Estimated by a model fitted to DFT

With ML-r2SCAN, we obtain for Se migration by the vacancy mechanism in Ge in Fd-3m (diamond-cubic, on Ge's site, paired with a vacancy of Ge, charge 0) a rate-limiting migration barrier of 1.48 eV.

Calculations on interstitial vanadium diffusion in diamond-cubic C in Fd-3m, #227 (charge state +3) with ML-estimated r2SCAN meta-GGA yield a migration barrier of 2.5 eV.

Calculations on the 0 state of S_C–V_C pair in SiC (4H) with estimated r2SCAN yield a kinetic barrier to long-range diffusion of 3.89 eV.

Calculations on diffusing Co interstitials in charge state +2 in Al2O3 in C2/m (θ-phase) with ML-estimated r2SCAN yield a migration barrier of 0.46 eV.

With estimated r2SCAN, we obtain for the interstitial Nb atom [+5] in β-Ga2O3 a long-range migration barrier of 1.56 eV.

With estimated HSE06, we obtain for the I_O–V_O complex in the +3 charge state in TiO2 (rutile) a diffusion barrier of 1.99 eV.

Calculations on interstitially diffusing B, q = +3 in zinc-blende GaP with ML-predicted r2SCAN yield a kinetic barrier to long-range diffusion of 1.19 eV.

Calculations on the +1 state of Co in interstitial configuration in HfO2 in Pca21 (polar orthorhombic) with ML-predicted HSE06 yield a hopping barrier for long-range diffusion of 2.04 eV.

Calculations on vacancy-mediated boron diffusion in AlAs in F-43m (zinc-blende, on Al's site, paired with a vacancy of Al, charge -3) with ML-predicted HSE06 yield a migration barrier of 2.1 eV.

With estimated r2SCAN, we obtain for mobile interstitial As with charge -1 in YOF in R-3m (rhombohedral) a rate-limiting migration barrier of 1.16 eV.

Calculations on Zn on interstitial sites in the +1 charge state in Si2N2O in Cmc21 (orthorhombic) with estimated HSE06 yield a migration enthalpy of 0.45 eV.

With ML-HSE06, we obtain for Be migration by the interstitial mechanism in CaF2 in Fm-3m (fluorite-type, charge 0) an energy barrier for diffusion (excluding formation) of 0.83 eV.

With ML-predicted r2SCAN, we obtain for interstitial Ag with charge +1 in cuprite Cu2O a rate-limiting migration barrier of 0.33 eV.

Calculations on Zr on interstitial sites, q = +4 in SiGe, ordered as zinc blende (the real alloy is random) with ML-predicted r2SCAN yield a long-range migration barrier of 1.73 eV.

With estimated r2SCAN, we obtain for vacancy-mediated Te_Ti (V_Ti partner) in TiC (rock-salt) a rate-limiting migration barrier of 5.27 eV.

With ML-r2SCAN, we obtain for interstitial N atoms in charge state -3 in CdTe (zinc-blende) a kinetic barrier to long-range diffusion of 1.32 eV.

With ML-estimated r2SCAN, we obtain for Y(B) diffusing via V(B) carrying total charge +3 in zinc-blende BAs a migration enthalpy of 3.82 eV.

With ML-estimated r2SCAN, we obtain for vacancy-mediated iron diffusion in Sc2O3 in Ia-3 (bixbyite, on Sc's site, paired with a vacancy of Sc, charge -3) a long-range migration barrier of 2.26 eV.

With estimated r2SCAN, we obtain for the In_Zr–V_Zr complex in charge state -5 in ZrO2 (tetragonal) a migration barrier of 2.84 eV.

Calculations on mobile interstitial Mo in the +2 charge state in ZnTe (zinc-blende) with ML-estimated r2SCAN yield an energy barrier for diffusion (excluding formation) of 1.1 eV.

Calculations on the 0 state of the Te_O-V_O pair in hafnon, HfSiO4 with ML-r2SCAN yield a migration enthalpy of 4.42 eV.

With surrogate r2SCAN, we obtain for K_N bound to a nearest-neighbour N vacancy in TaN in P-6m2 (WC-type) a migration barrier of 4.17 eV.

Calculations on mobile interstitial Ag with charge +2 in MgO (rock-salt) with surrogate HSE06 yield a migration barrier of 1.02 eV.

Calculations on Pt atom at an interstitial site in charge state +2 in ZnS (zinc-blende) with ML-r2SCAN yield a migration enthalpy of 0.83 eV.

Calculations on Ga_Ge + V_Ge complex, q = -5 in GeO2 in P42/mnm (rutile) with surrogate r2SCAN yield an energy barrier for diffusion (excluding formation) of 2.55 eV.

Calculations on Ga_P + V_P complex in the +3 charge state in zinc-blende InP with ML-r2SCAN yield a migration barrier of 2.09 eV.

Calculations on interstitial O diffusion in GaSb in F-43m (zinc-blende, charge -2) with ML-r2SCAN yield a migration enthalpy of 1.5 eV.

With ML-predicted r2SCAN, we obtain for B(Ni) diffusing via V(Ni) in fluorite-type NiSi2 a migration barrier of 2.55 eV.

With estimated r2SCAN, we obtain for the +1 state of interstitial Ni atoms in In2O3 in Ia-3 (bixbyite) a kinetic barrier to long-range diffusion of 0.61 eV.

Calculations on interstitial C diffusion in BeO in P63mc (wurtzite, charge 0) with ML-estimated r2SCAN yield a migration barrier of 1.62 eV.

With surrogate r2SCAN, we obtain for Sb_Zn–V_Zn pair carrying total charge -1 in zinc-blende ZnSe a migration energy of 1.6 eV.

Calculations on S_O–V_O pair [0] in LiTaO3 in R3c (rhombohedral) with surrogate r2SCAN yield a hopping barrier for long-range diffusion of 3.82 eV.